Mn4PtI8F6 (space group P-1) was studied in ML-r2SCAN+U+rVV10 (remark: without LO-TO splitting), where its highest zone-center phonon equals 408 cm-1.

Cu7BeGe (space group Cm) was studied in ML-r2SCAN (remark: without LO-TO splitting), where its highest zone-center phonon equals 397 cm-1.

Within ML-r2SCAN+rVV10, BaLi2GeTeS3 (space group P21/m) (remark: without LO-TO splitting) is found to have a highest zone-center phonon of 428 cm-1.

Ga2SiO5 (space group P-1) was studied in ML-r2SCAN (remark: without LO-TO splitting), where its highest zone-center phonon equals 998 cm-1.

GeCl (space group R-3m) was studied in ML-r2SCAN+D4 (remark: without LO-TO splitting), where its highest zone-center phonon equals 376 cm-1.

Zr12V3Cr2N5 (space group I4/m) was studied in ML-r2SCAN (remark: without LO-TO splitting), where its highest zone-center phonon equals 527 cm-1.

ScInCN3 (space group I-4m2) was studied in ML-r2SCANh (remark: without LO-TO splitting), where its highest zone-center phonon equals 2179 cm-1.

Within ML-r2SCAN, Na6Tl2Bi (space group P-62m) (remark: without LO-TO splitting) is found to have a highest zone-center phonon of 173 cm-1.

SrZn(SeO4)2 (space group R-3) was studied in ML-r2SCAN (remark: without LO-TO splitting), where its highest zone-center phonon equals 898 cm-1.

Within ML-r2SCAN, ordered Tb5SnTe2.5Se2.5 (space group Pmma) (remark: without LO-TO splitting) is found to have a highest zone-center phonon of 198 cm-1.

SrFe2OS2 (space group Pmmn) was studied in ML-r2SCAN (remark: without LO-TO splitting), where its highest zone-center phonon equals 631 cm-1.

Within ML-r2SCAN, RbNbWO6 (space group Cc) (remark: without LO-TO splitting) is found to have a highest zone-center phonon of 979 cm-1.

Ba2Ta12CdHg2SO38 (space group P2_1/c) was studied in ML-r2SCAN (remark: without LO-TO splitting), where its highest zone-center phonon equals 1040 cm-1.

Within ML-r2SCAN, PdPt5As (space group P4/mmm) (remark: without LO-TO splitting) is found to have a highest zone-center phonon of 235 cm-1.

Within ML-r2SCAN, BaCuMo2O8 (space group P6_3/mmc) (remark: without LO-TO splitting) is found to have a highest zone-center phonon of 948 cm-1.

GdLuO3 (space group Pnma) was studied in ML-r2SCAN (remark: without LO-TO splitting), where its highest zone-center phonon equals 636 cm-1.

KBa2AlTe4 (space group Pnma) was studied in ML-r2SCAN+rVV10 (remark: without LO-TO splitting), where its highest zone-center phonon equals 331 cm-1.

ZnTeO4 (space group Cmcm) was studied in ML-r2SCAN (remark: without LO-TO splitting), where its highest zone-center phonon equals 823 cm-1.

Within ML-r2SCAN, RbIn3 (space group I-4m2) (remark: without LO-TO splitting) is found to have a highest zone-center phonon of 187 cm-1.

BaSnLaSeS2 (space group Cmcm) was studied in ML-r2SCAN (remark: without LO-TO splitting), where its highest zone-center phonon equals 257 cm-1.

Mg2TaPd3As4 (space group P-42m) was studied in ML-HSEsol (remark: without LO-TO splitting), where its highest zone-center phonon equals 290 cm-1.

Within ML-HSE06, Sr3Te2S9 (space group C2/c) (remark: without LO-TO splitting) is found to have a highest zone-center phonon of 436 cm-1.

LiTmO2 (space group P2_1/c) was studied in ML-r2SCAN (remark: without LO-TO splitting), where its highest zone-center phonon equals 648 cm-1.

Within ML-HSE06, PbSm6O4(PO4)4 (space group P-1) (remark: without LO-TO splitting) is found to have a highest zone-center phonon of 1137 cm-1.